# Learned estimates of DFT results for known or invented materials

[ML-r2SCAN meta-GGA] a-Zn0.57B0.38Ti0.05O0.856N0.256 (remark: a learned potential made the glass): static dielectric constant = 10.3
[ML-r2SCAN meta-GGA] Mg5Nb4O15 (P1, triclinic): static permittivity = 25.4
[ML-r2SCAN meta-GGA] YRh (Pm-3m, cubic): resistivity at 300 K = 6.3 μΩ cm
[ML-r2SCAN+rVV10] film of tetragonal CaWO4 (001) on hexagonal InN (10-10) (remark: this method failed a lab check): work of separation = 0.94 J/m²
[ML-r2SCAN+rVV10] two-layer AgTe2Br (remark: this method failed a lab check): work of separation = 0.343 J/m²
[ML-r2SCAN+rVV10] film of cubic NiAl (110) on orthorhombic Pt3Ge2 (001) (remark: this method failed a lab check): work of separation = 2.58 J/m²
[ML-r2SCAN meta-GGA] CsAlAs2S5 (P1, triclinic): bulk modulus = 15.0 GPa
[ML-r2SCAN+U] Np4Tl4In7BiAs24 (P2_1/c, monoclinic): predicted band gap = 0.35 eV
[ML-HSE06 hybrid DFT] hexagonal YMnO3 (P6_3cm, hexagonal): electronic permittivity = 4.41
[ML-r2SCAN meta-GGA] PtGa2Ag (P4/mmm, tetragonal): plasma frequency = 7.29 eV
[ML-r2SCAN meta-GGA] amorphous 52.8HfO2-22.7P2O5-13.5ZrO2-11SiO2 (mol%) (remark: a learned potential made the glass): static dielectric constant = 9.7
[ML-r2SCAN+rVV10] MnP2Se6 (C2, monoclinic), at 300 K: isotopically pure lattice thermal conductivity = 4.5 W/(m K)